Q: What does ML-r²SCAN+rVV10 give for B10 Cl1 Cu1 H21 In1 N3 in P-1?
A: The electron band mass is 4.1 m_0.

Task: estimate the ML-r²SCAN+rVV10 result for Fm-3m ScSe(100) on C2/m CuAl(11-2) (remark: this method failed a lab check).
Answer: ideal work of separation (W_sep) 1.40 J/m^2

Q: What does ML-HSE06 give for Ga1 La1 O3 in R-3c?
A: The ε∞ is 4.34.

Q: What does ML-HSE06 with spin–orbit coupling give for the In0.1875Al0.625Ga0.1875P/Ge interface, pseudomorphic on In0.375Ga0.625As(001) (remark: this method failed a lab check)?
A: The valence band lineup (In0.1875Al0.625Ga0.1875P measured from Ge) is -1.20 eV.

Q: What does ML-r2SCAN give for In5 Pt2 Zr4 in P2/m?
A: The modulus of rigidity (G) is 54 GPa.

Task: estimate the ML-r²SCAN with HSE06's shift result for amorphous Zr0.63Y0.37O0.78N0.69 (remark: a learned potential made the glass; this method failed a lab check).
Answer: predicted Tauc gap 3.11 eV

Q: What does ML-r2SCAN give for Ge2 N2 Ti3(100) surface in P21/c?
A: The surface energy per unit area is 1.12 J/m^2.

Q: What does ML-r²SCAN+rVV10 give for amorphous SiO2-Al2O3-Nb2O5 (21.9 mol% Al2O3 and 10.6 mol% Nb2O5, balance SiO2) (remark: a learned potential made the glass)?
A: The elastic modulus (E) is 75 GPa.

Q: What does ML-HSE06 give for Cs1 Nd2 Se4 Tl1 in Cmcm (remark: 4f levels left out)?
A: The predicted bandgap is 1.93 eV.

Task: estimate the ML-r²SCAN+rVV10 result for amorphous Al2O3/La2O3-doped ZrO2 (3.7 mol% Al2O3 and 2.7 mol% La2O3) (remark: a learned potential made the glass).
Answer: formation energy relative to the pure elements -3.65 eV/atom

Task: estimate the ML-r²SCAN+rVV10 result for In1 Zr1 in Pm-3m.
Answer: formation energy from the elements -0.37 eV/atom

Q: What does ML-r2SCAN give for Al2 Sn1 Ti1(112) surface in I4/mmm?
A: The vacuum work function is 4.22 eV.

Task: estimate the ML-r2SCAN result for Al2 Ge1 O7 Pt1 in P-1.
Answer: hole eff. mass 2.45 m_0

Q: What does ML-HSE06 give for N1 O3 V1 Zr1 in P21?
A: The ε∞ is 6.60.

Task: estimate the ML-r²SCAN+rVV10 result for As1 Cd1 P1 Sn1(100) surface in I212121.
Answer: surface energy per unit area 0.77 J/m^2

Q: What does ML-r2SCAN give for Ba3 In1 Rh3 in Cmcm?
A: The predicted bandgap is 0.00 eV.